Machine-learning estimates, not calculations

Crystal & Space group & Case & Method & Rate-limiting migration barrier [eV] \\
\hline
SiC & F-43m & Mn hopping via vacancies, 3C, on C's site, paired with a vacancy of C, charge +2 & ML-predicted r2SCAN & 5.5 \\